Estimated by a model fitted to DFT

According to ML-estimated r2SCAN+rVV10, Zn(0001)/rock salt-type ScN(001) (remark: this method failed its lab check) has a W_sep of 1.1 J/m^2.

According to ML-estimated r2SCAN+rVV10, tetragonal Nb5Se4(110)/face-centered cubic Ag(100) has a W_sep of 1.19 J/m^2.

At the ML-estimated r2SCAN+rVV10 level, Al(001)/B-terminated aluminium diboride-type ScB2(11−21) (remark: this method has passed no lab check, and failed one on pairs that react) shows a W_sep of 2.95 J/m^2.

At the ML-estimated r2SCAN+rVV10 level, tetragonal TiAl(101)/PbFCl-type LaSF(001) (remark: this method failed a lab check: work of separation) shows a W_sep of 1.38 J/m^2.

According to ML-estimated r2SCAN+rVV10, B1 NaI(110)/cubic GaN(110) has a W_sep of 0.67 J/m^2.

At the ML-estimated r2SCAN+rVV10 level, rhombohedral TiNb3O6(10-11)/orthorhombic Sr2PdO3(001) shows a W_sep of 1.6 J/m^2.

According to ML-estimated r2SCAN+rVV10, cubic CoGa(110)/monoclinic As2Te3(001) (remark: this method failed a lab check: work of separation) has a W_sep of 1.36 J/m^2.

At the ML-estimated r2SCAN+rVV10 level, bcc Mo(110)/cubic TmAu(110) shows a W_sep of 3.3 J/m^2.

At the ML-estimated r2SCAN+rVV10 level, Ag(111)/SiC(11−20) (4H type) (remark: this method failed its lab check) shows a W_sep of 1.9 J/m^2.

At the ML-estimated r2SCAN+rVV10 level, orthorhombic TaNi3(100)/tetragonal CuBSe2(103) (remark: this method failed a lab check: work of separation) shows a W_sep of 2.09 J/m^2.

According to ML-estimated r2SCAN+rVV10, Ir(001) on RuB2(210) (ruthenium diboride structure) (remark: this method has passed no lab check, and failed one on pairs that react) has a W_sep of 4.6 J/m^2.

At the ML-estimated r2SCAN+rVV10 level, Ce(111)/C40-type NbSi2(11−21) (remark: this method has passed no lab check, and failed one on pairs that react) shows a W_sep of 3.12 J/m^2.

At the ML-estimated r2SCAN+rVV10 level, α-Pt2Si(101)/orthorhombic YGe(010) shows a W_sep of 2.63 J/m^2.

According to ML-estimated r2SCAN+rVV10, AgMg(110) on C(110) (diamond structure) (remark: this method failed its lab check) has a W_sep of 2.28 J/m^2.

At the ML-estimated r2SCAN+rVV10 level, tetragonal La2O2Te(101)/α-Mg3Sb2(01-11) shows a W_sep of 0.39 J/m^2.

At the ML-estimated r2SCAN+rVV10 level, monoclinic Ni3Sn4(100)/cubic HfC(100) shows a W_sep of 2.58 J/m^2.